{"formula": "Sr3Mg7Bi4As3(10-11) surface", "sg": "R3m", "xc": "ML-r2SCAN+rVV10", "surface energy [J/m²]": 0.7}